{"formula": "Li7Er9Ge3S25", "sg": "Ama2, no. 40", "xc": "ML-DFT-r2SCAN", "longitudinal piezoelectric d constant maximised over direction [pC/N]": 13.4}
{"formula": "RbAgH2", "sg": "I-42d, no. 122", "xc": "ML-DFT-r2SCAN", "in-plane (ab) hole effective mass [m_e]": 1.29}